None of the values below was calculated or measured; each is a machine-learned estimate of what the named method would yield. Some random noise has been added.

The ML-predicted HSE06 hybrid DFT number for the binding energy of the complex for neutral pair from neutral constituents (positive means attraction) of a Pt_i-V_O pair in hexagonal La2O3 (P-3m1, No. 164) is about 3.9 eV.
The ML-predicted HSE06 hybrid DFT prediction for the association energy for neutral pair from neutral constituents (positive if bound) of a vacancy of As next to Be on Al's site in zinc-blende AlAs (F-43m) is 2.3 eV.
Note on Ba on Si's site next to Na on Si's site in zinc-blende SiGe (F-43m, an ordered alloy): complex binding energy (positive = bound) for neutral defects with ML-predicted HSE06 hybrid DFT is about 1.5 eV.
For the La<sub>Ti</sub>–B<sub>Ti</sub> pair in rutile titanium dioxide (P4<sub>2</sub>/mnm, No. 136), the ML-predicted HSE06 hybrid DFT pair binding energy (> 0 is attractive) for neutral defects is 0.8 eV.
